CrSe8V3 (R-3m) by ML-HSE06 -> estimated electronic band gap 0.00 eV
C6H5N2S6Rb (P21/c) by ML-HSE06 -> estimated electronic band gap 3.01 eV
BaCrCuO6Ta (Pmn21) by ML-HSE06 -> estimated electronic band gap 2.78 eV
BrFe2O4Tl (P4/mmm) by ML-HSE06 -> estimated electronic band gap 2.31 eV
C17H17NO5 (P-1) by ML-HSE06 -> estimated electronic band gap 3.36 eV
BiDy2O15Rb3Se3 (C2/c) by ML-HSE06 (remark: 4f levels left out) -> estimated electronic band gap 5.06 eV
As32Be16Ge7RhW8 (P2) by ML-HSE06 -> estimated electronic band gap 0.09 eV
Cs2O4SiSr (Pca21) by ML-HSE06 -> estimated electronic band gap 5.14 eV